# Approximate values from a learned model for possibly hypothetical materials (not first-principles results)

- In0.4375Al0.4375Ga0.125P/InAs1−xPx (x = 0.625) on a (110) GaAs substrate: ML-HSE06 + SOC (remark: this method failed a lab check) barrier height for holes going from In0.4375Al0.4375Ga0.125P to InAs0.375P0.625 -0.7 eV